Surrogate-model predictions

{"formula": "α-quartz germanium oxide", "case": "substitutional P impurity at the Ge site adjacent to a substitutional S impurity at the O site", "xc": "surrogate HSE06", "remark": "shallow levels aren't counted", "E(-/+) - E_VBM [eV]": 4.78}
{"formula": "wurtzite gallium(III) nitride", "sg": "P6₃mc, #186", "case": "substitutional Hf impurity at the Ga site adjacent to interstitial Ni", "xc": "ML-estimated HSE06", "association energy for neutral defects (isolated defects minus complex) [eV]": 0.15}
{"formula": "SiGe", "sg": "F-43m", "case": "Mn migration by the interstitial mechanism, ordered zinc-blende, charge +2", "xc": "ML-predicted r2SCAN", "migration barrier [eV]": 0.74}
{"formula": "4H-carborundum", "case": "vacancy on the C sublattice adjacent to interstitial Co", "xc": "surrogate HSE06", "remark": "shallow levels aren't counted", "E(-/0) - E_VBM [eV]": 2.48}
{"formula": "InGaZnO₄ (indium gallium zinc oxide)", "sg": "P2/m, #10", "case": "substitutional Mn impurity at the In site adjacent to a substitutional Te impurity at the O site, ordered alloy phase", "xc": "ML-HSE06", "remark": "shallow levels aren't counted", "E(+/2+) - E_VBM [eV]": 1.3}
{"formula": "low quartz (silicon dioxide)", "case": "substitutional Y impurity at the Si site adjacent to interstitial F", "xc": "surrogate HSE06", "remark": "shallow levels aren't counted", "E(+/2+) - E_VBM [eV]": 0.07}
{"formula": "ZrSiO4", "sg": "I41/amd", "case": "Be on Si's site next to La on Zr's site", "xc": "ML-estimated HSE06", "remark": "shallow levels aren't counted", "E(-/0) - E_VBM [eV]": 1.09}
{"formula": "bixbyite indium sesquioxide", "case": "substitutional N impurity at the O site adjacent to a substitutional Re impurity at the In site", "xc": "ML-estimated HSE06", "association energy for neutral defects (isolated defects minus complex) [eV]": 1.98}
{"formula": "diamond-cubic Ge", "sg": "Fd-3m", "case": "Pd on Ge's site next to Si on Ge's site", "xc": "ML-HSE06", "association energy for (Pd_Ge-Si_Ge)²⁻ from Pd_Ge²⁻ + Si_Ge⁰ (isolated defects minus complex) [eV]": -0.07}
{"formula": "ordered Hf₀.₅Zr₀.₅O₂", "sg": "Pc, #7", "case": "substitutional F impurity at the O site adjacent to interstitial N, ordered alloy phase", "xc": "ML-HSE06", "remark": "shallow levels aren't counted", "E(-/0) - E_VBM [eV]": 5.03}
{"formula": "alpha-SnO", "sg": "P4/nmm", "case": "Cu on Sn's site next to Hf on Sn's site", "xc": "ML-estimated HSE06", "association energy for (Cu_Sn-Hf_Sn)⁻ from Cu_Sn⁻ + Hf_Sn⁰ (isolated defects minus complex) [eV]": 0.08}
{"formula": "monoclinic HfO2", "sg": "P21/c", "case": "Cu on Hf's site next to interstitial Cr", "xc": "surrogate HSE06", "association energy for (Cu_Hf-Crᵢ)³⁺ from Cu_Hf⁻ + Crᵢ⁴⁺ (isolated defects minus complex) [eV]": 2.46}
{"formula": "beta-trisilicon tetranitride", "case": "substitutional Na impurity at the Si site adjacent to interstitial vanadium", "xc": "estimated HSE06", "remark": "shallow levels aren't counted", "E(3-/2-) - E_VBM [eV]": 5.62}
{"formula": "monoclinic ZrO2", "sg": "P21/c", "case": "Sc on Zr's site next to interstitial Fe", "xc": "estimated HSE06", "association energy for (Sc_Zr-Feᵢ)²⁺ from Sc_Zr⁻ + Feᵢ³⁺ (isolated defects minus complex) [eV]": 1.02}
{"formula": "C (carbon)", "sg": "Fd3̄m, #227", "case": "substitutional F adjacent to interstitial C", "xc": "ML-predicted HSE06", "association energy for E_F at the VBM (isolated defects minus complex) [eV]": 4.01}
{"formula": "zinc-blende gallium(III) phosphide", "case": "Hf hopping between interstitial positions, charge state +2", "xc": "ML-HSE06", "migration barrier [eV]": 1.66}